Estimated by a model fitted to DFT

ML-r2SCAN+rVV10 gives the MnSb(10-10)/BiScO3(010) interface (remark: this method failed a lab check: work of separation) an ideal work of separation of 1.21 J m-2.

ML-r2SCAN+rVV10 gives P6222 NbGe2(10-11) on P-4m2 HgCdTe2(100) [zincblende (110)] (remark: this method failed a lab check: work of separation) an ideal work of separation of 0.97 J m-2.